Rough figures, taken from calculations and perturbed at random.

Property: VBO (LaLu₀.₅Y₀.₅O₃ − Ba₀.₅Pb₀.₅HfO₃); system: a LaLu₀.₅Y₀.₅O₃/Ba₀.₅Pb₀.₅HfO₃ heterostructure, pseudomorphic on LaLu₀.₅Y₀.₅O₃(001); approximate dielectric-dependent hybrid with spin–orbit coupling value: 0.0 eV.
For a system consisting of an InAlAs (In fraction 0.5625)/In₀.₈₇₅Al₀.₁₂₅As₀.₄₃₇₅P₀.₅₆₂₅ heterostructure, pseudomorphic on AlAs₀.₄₃₇₅Sb₀.₅₆₂₅(110), the approximate HSE06 with spin–orbit coupling VBO (In₀.₅₆₂₅Al₀.₄₃₇₅As − In₀.₈₇₅Al₀.₁₂₅As₀.₄₃₇₅P₀.₅₆₂₅) is about 0.15 eV.
Within the approximate HSE06 with spin–orbit coupling approximation, the VBO (In₀.₃₁₂₅Ga₀.₆₈₇₅As₀.₃₇₅Sb₀.₆₂₅ − InAs) for an In₀.₃₁₂₅Ga₀.₆₈₇₅As₀.₃₇₅Sb₀.₆₂₅/InAs heterostructure, pseudomorphic on InAs(001) takes the value about 0.4 eV.
The value we adopt for the approximate HSE06 with spin–orbit coupling VBO (In₀.₃₇₅Ga₀.₆₂₅As₀.₆₈₇₅Sb₀.₃₁₂₅ − In₀.₄₃₇₅Ga₀.₅₆₂₅As) of In0.375Ga0.625As0.6875Sb0.3125/In0.4375Ga0.5625As on InP(001) is 0.2 eV.
The approximate HSE06 with spin–orbit coupling VBO (In₀.₃₇₅Al₀.₁₈₇₅Ga₀.₄₃₇₅Sb − In₀.₉₃₇₅Ga₀.₀₆₂₅As) for an In₀.₃₇₅Al₀.₁₈₇₅Ga₀.₄₃₇₅Sb/InGaAs (In fraction 0.9375) heterostructure, pseudomorphic on AlSb(001) is 0.5 eV.
Within the approximate HSE06 with spin–orbit coupling approximation, the VBO (In₀.₉₃₇₅Al₀.₀₆₂₅As₀.₁₈₇₅P₀.₈₁₂₅ − In₀.₈₁₂₅Al₀.₁₈₇₅P) for an In₀.₉₃₇₅Al₀.₀₆₂₅As₀.₁₈₇₅P₀.₈₁₂₅/InAlP (In fraction 0.8125) heterostructure, pseudomorphic on InP(001) takes the value 0.20 eV.
With approximate HSE06 with spin–orbit coupling, the VBO (Al₀.₅₆₂₅Ga₀.₄₃₇₅N − GaN) for an AlGaN (Al fraction 0.5625)/GaN heterostructure, pseudomorphic on Al₀.₅₆₂₅Ga₀.₄₃₇₅N(0001) (remark: this method failed a lab check: barrier for holes) is -0.44 eV.
The predicted VBO (β-Ga₂O₃ − β-Al₀.₇₅In₀.₅Ga₀.₇₅O₃) for a β-Ga₂O₃/β-Al₀.₇₅In₀.₅Ga₀.₇₅O₃ heterostructure, pseudomorphic on β-Ga₂O₃(010) (remark: this method failed a lab check: barrier for holes), using approximate dielectric-dependent hybrid with spin–orbit coupling, is -0.17 eV.
The table lists the approximate HSE06 with spin–orbit coupling VBO (ZnSe₀.₁₈₇₅Te₀.₈₁₂₅ − Zn₀.₈₁₂₅Cd₀.₁₈₇₅S₀.₁₂₅Te₀.₈₇₅) for a ZnSeTe (Te fraction 0.8125)/Zn₀.₈₁₂₅Cd₀.₁₈₇₅S₀.₁₂₅Te₀.₈₇₅ heterostructure, pseudomorphic on GaSb(001) as about 0.1 eV.
Evaluating the VBO (Al₀.₀₆₂₅Ga₀.₉₃₇₅Sb − InAs) for an AlGaSb (Al fraction 0.0625)/InAs heterostructure, pseudomorphic on GaSb(001) with approximate HSE06 with spin–orbit coupling gives 0.44 eV.
When a SiSn (Sn fraction 0.0625)/SiGe (Ge fraction 0.4375) heterostructure, pseudomorphic on Si(110) is treated with approximate HSE06 with spin–orbit coupling, the VBO (Si₀.₉₃₇₅Sn₀.₀₆₂₅ − Si₀.₅₆₂₅Ge₀.₄₃₇₅) is about -0.16 eV.
Our approximate HSE06 with spin–orbit coupling estimate of the VBO (In₀.₄₃₇₅Al₀.₅₆₂₅P₀.₅Sb₀.₅ − In₀.₅₆₂₅Al₀.₄₃₇₅As) for an In₀.₄₃₇₅Al₀.₅₆₂₅P₀.₅Sb₀.₅/InAlAs (In fraction 0.5625) heterostructure, pseudomorphic on InP(001) is 0.45 eV.
Evaluating the VBO (Si − Ge₀.₈₇₅Sn₀.₁₂₅) for a Si/GeSn (Sn fraction 0.125) heterostructure, pseudomorphic on Ge(001) with approximate HSE06 with spin–orbit coupling gives about -0.88 eV.
For the VBO (KNb₀.₂₅Sb₀.₇₅O₃ − CaSnO₃) for KNb0.25Sb0.75O3/CaSnO3 on CaSnO3(001), the approximate dielectric-dependent hybrid with spin–orbit coupling value is 0.44 eV.
Question: For an AlGaN (Al fraction 0.5)/In₀.₃₁₂₅Al₀.₅Ga₀.₁₈₇₅N heterostructure, pseudomorphic on GaN(0001) (remark: this method failed a lab check: barrier for holes), what is the VBO (Al₀.₅Ga₀.₅N − In₀.₃₁₂₅Al₀.₅Ga₀.₁₈₇₅N) in approximate HSE06 with spin–orbit coupling? Answer: about -0.42 eV.
Modelling a KTaO₃/K₀.₅Ag₀.₅Ta₀.₅Nb₀.₅O₃ heterostructure, pseudomorphic on NdScO₃(001) with approximate dielectric-dependent hybrid with spin–orbit coupling, one finds that the VBO (KTaO₃ − K₀.₅Ag₀.₅Ta₀.₅Nb₀.₅O₃) is about -0.51 eV.
